Surrogate-model predictions (not simulated directly).

formula & space group & functional & smallest eigenvalue of the unscreened plasma frequency tensor [eV] \\
\hline
hexagonal In$_6$La$_3$Rh$_6$Sc$_2$Y$_4$ & P6$_3$/mmc & ML-r²SCAN & 1.85 \\